Machine-learning estimates, not calculations

Compound  System  Functional  Binding energy of the complex ((B_Hf–Li_i)²⁻ formed from B_Hf²⁻ + Li_i⁰, positive means attraction) [eV]
baddeleyite-type hafnium oxide  defect pair of an interstitial Li atom and B incorporated on the Hf sublattice  ML-estimated HSE  2.21